Output of a DFT surrogate for materials that may not exist (not first-principles results).

With ML-r2SCAN+rVV10, we obtain for Hf₀.₇₃Ti₀.₂₇O₀.₈N₀.₈ glass (remark: a learned potential made the glass) a density of 8.67 g/cm3.
With ML-DFT-r2SCAN, we obtain for Rb₂In₂B₂P₄O₁₆(OH)₂ in P1 an ε_∞ (r2SCAN) of 2.59.
With ML-r2SCAN+rVV10, we obtain for a dilute Ba solute in Sb in R-3m a solution energy E_sol (elemental solute reference) of -1.11 eV.
With ML-r2SCAN+rVV10, we obtain for tetragonal MoO₂(100)/Ge(100) (remark: this method failed a lab check) a W_sep of 1.09 J/m².
With ML-DFT-HSE06, we obtain for Li on Hg's site in Cu2HgSnS4 in I-42m (remark: further charges may be stable) a (−1/0) charge transition level above the VBM of 0.04 eV.
Calculations on Te_Bi in bismuth telluride in R3̄m (at the allowed chemical potentials that minimize its formation energy) with ML-r2SCAN+rVV10 with HSE06 band edges (remark: further charges may be stable) yield a defect formation enthalpy with the Fermi energy at midgap of 0.57 eV.
Calculations on iodine in gold at 800 K with ML-DFT-r2SCAN yield a free energy change per solute atom on segregation from the bulk to grain boundaries of -0.66 eV.
With ML-r2SCAN+rVV10 with HSE06 band edges, we obtain for Cu₃TaSe₄(110) on top of AgScO₂(011̄2), lattice match 2 a band offset VBM(Cu₃TaSe₄) − VBM(AgScO₂) of 1.21 eV.
Calculations on 91.3TiO₂·8.7Al₂O₃ glass with ML-r2SCAN+rVV10 (remark: a learned potential made the glass) yield a formation energy E_f of -3.28 eV/atom.
Calculations on Mg₈TeW₇O₃₂ in R3c with ML-r2SCAN+U yield a conduction-band effective mass of 5.1 mₑ.
With ML-r2SCAN+rVV10, we obtain for NaPaSe2S in Cmcm a formation energy of -1.58 eV/atom.
Calculations on GdInAsF6 in C2 with ML-r2SCAN+U yield an estimated E_g of 2.31 eV.
Calculations on the In₀.₁₈₇₅Ga₀.₈₁₂₅As₀.₆₂₅Sb₀.₃₇₅/GaP heterojunction on GaAs(001) with ML-HSE06 + spin-orbit coupling (remark: this method failed a lab check) yield a band offset CBM(GaP) − CBM(In₀.₁₈₇₅Ga₀.₈₁₂₅As₀.₆₂₅Sb₀.₃₇₅) of 0.06 eV.
With ML-r2SCAN and r2SCAN+rVV10, we obtain for Ta₂CuAgMo₄S₁₂ in P1 a static ε_r of 13.2.
With ML-r2SCAN+rVV10 with HSE06 band edges, we obtain for La₂Hf₂O₇(110) on top of LiB₃O₅(100) a band offset VBM(La₂Hf₂O₇) − VBM(LiB₃O₅) of 1.34 eV.
With ML-DFT-r2SCAN, we obtain for a-SiO₂/(Ba,Ca)O_x/a-HfO₂ (Ba:Ca = 75:25 in the interlayer) (remark: a learned potential made the glass; this method failed a lab check; the HfO2 is largely crystalline) a ΔVt of -1.278 V.